Properties predicted by machine learning for possibly hypothetical materials (not first-principles results)

When NaBiZr$_{2}$O$_{6}$ (Imm2, #44) is calculated with ML-r²SCAN+SOC, the valence-band spin splitting is 4.9 meV.
We ran ML-r²SCAN+SOC on C$_{9}$H$_{6}$BrClO (P2$_{1}$/c, #14) and found that its valence-band spin splitting is 0.0 meV.
When AsH$_{4}$PO$_{4}$F$_{6}$ (C2/c, #15) is calculated with ML-r²SCAN+SOC, the valence-band spin splitting is 0.0 meV.
We ran ML-r²SCAN+SOC on YScAg2S4O16 (P-1) and found that its valence-band spin splitting is 0.0 meV.
We ran ML-r²SCAN+SOC on Sb$_{16}$H$_{16}$N$_{2}$O$_{4}$ (P$\bar{1}$, #2) and found that its valence-band spin splitting is 0.0 meV.
We ran ML-r²SCAN+SOC on Si$_{3}$P$_{2}$H$_{6}$ (I2$_{1}$3, #199) and found that its valence-band spin splitting is 0.0 meV.
When K$_{4}$AuBr$_{3}$ (Cmmm, #65) is calculated with ML-r²SCAN+SOC, the valence-band spin splitting is 0.0 meV.
When thallium(I) iodate (R3, #146) is calculated with ML-r²SCAN+SOC, the valence-band spin splitting is 26.5 meV.
We ran ML-r²SCAN+SOC on RaLaReN$_{4}$ (P2$_{1}$/m, #11) and found that its valence-band spin splitting is 0.0 meV.
When Ge$_{2}$H$_{10}$PtN$_{2}$O$_{10}$Cr$_{2}$ (C2/c, #15) is calculated with ML-r²SCAN+SOC, the valence-band spin splitting is 0.0 meV.
When Sc$_{3}$TeCl$_{7}$ (P3m1, #156) is calculated with ML-r²SCAN+SOC, the valence-band spin splitting is 3.7 meV.
When RbCaCuF$_{4}$ (P2$_{1}$/m, #11) is calculated with ML-r²SCAN+SOC, the valence-band spin splitting is 0.0 meV.
We ran ML-r²SCAN+SOC on CuNb$_{4}$O$_{10}$ (P1, #1) and found that its valence-band spin splitting is 6.6 meV.
When LiGaSiF$_{6}$ (P312, #149) is calculated with ML-r²SCAN+SOC, the valence-band spin splitting is 0.1 meV.
When RbLiCdBr$_{4}$ (P2$_{1}$/m, #11) is calculated with ML-r²SCAN+SOC, the valence-band spin splitting is 0.0 meV.
We ran ML-r²SCAN+SOC on RbTl$_{2}$Br$_{3}$ (Immm, #71) and found that its valence-band spin splitting is 0.0 meV.
We ran ML-r²SCAN+SOC on ScNaPF (P4/nmm, #129) and found that its valence-band spin splitting is 0.0 meV.
We ran ML-r²SCAN+SOC on Li2SrP2O7 (C2221) and found that its valence-band spin splitting is 0.0 meV.
We ran ML-r²SCAN+SOC on C$_{9}$H$_{18}$Cl$_{2}$N$_{6}$OS (P$\bar{1}$, #2) and found that its valence-band spin splitting is 0.0 meV.
We ran ML-r²SCAN+SOC on NaCuCl$_{2}$ (R$\bar{3}$m, #166) and found that its valence-band spin splitting is 0.0 meV.
When Cs$_{2}$Mo$_{3}$O$_{10}$ (C2/c, #15) is calculated with ML-r²SCAN+SOC, the valence-band spin splitting is 0.0 meV.
We ran ML-r²SCAN+SOC on C$_{9}$H$_{9}$VNO$_{7}$ (Cc, #9) and found that its valence-band spin splitting is 0.0 meV.
When CaAgScF$_{6}$ (P4$_{2}$nm, #102) is calculated with ML-r²SCAN+SOC, the valence-band spin splitting is 1.3 meV.
We ran ML-r²SCAN+SOC on Cd(EuF$_{2}$)(BF$_{4}$)$_{2}$ (P2$_{1}$/c, #14) and found that its valence-band spin splitting is 0.0 meV.